Machine-learning estimates, not calculations

We ran estimated r2SCAN+rVV10 on Pmmn CuTe(001) on F-43m GaP(110) (remark: this method failed a lab check: work of separation) and found that its work of separation is 0.27 J m-2. When orthorhombic CrSBr(001) covered by rutile IrO2(110) is calculated with estimated r2SCAN+rVV10 (remark: this method failed a lab check: work of separation), the work of separation is 0.34 J m-2. We ran estimated r2SCAN+rVV10 on tetragonal NbAs(103) covered by hexagonal LaCu2(10-11) and found that its work of separation is 2.23 J m-2. We ran estimated r2SCAN+rVV10 on cubic Co2MnSi(110) covered by cubic LaCd(100) and found that its work of separation is 3.01 J m-2. We ran estimated r2SCAN+rVV10 on Ag(111) on top of ZnGa2O4(001) (remark: this method failed a lab check: a work of adhesion's change between two substrates) and found that its work of separation is 1.07 J m-2. When K(110) on top of B-ended MgB2(10−14) is calculated with estimated r2SCAN+rVV10 (remark: this method has passed no lab check, and failed one on pairs that react), the work of separation is 1.01 J m-2. When cubic Yb(111) covered by cubic ScPt3(110) is calculated with estimated r2SCAN+rVV10, the work of separation is 4.07 J m-2. We ran estimated r2SCAN+rVV10 on orthorhombic K2Se3(010) covered by bcc V(110) (remark: this method failed a lab check: work of separation) and found that its work of separation is 3.16 J m-2. We ran estimated r2SCAN+rVV10 on P-3m1 PdTe2(0001) on P63/mmc Be(0001) and found that its work of separation is 0.86 J m-2. When orthorhombic BaMgF4(010) covered by orthorhombic Ru2Si(010) is calculated with estimated r2SCAN+rVV10 (remark: this method failed a lab check: work of separation), the work of separation is 0.54 J m-2. When cubic ZnSe(100) covered by L10 NbIr(100) is calculated with estimated r2SCAN+rVV10 (remark: this method failed a lab check: work of separation), the work of separation is 2.35 J m-2. When C15 YRh2(110) covered by hexagonal MgB2(0001) is calculated with estimated r2SCAN+rVV10, the work of separation is 4.59 J m-2.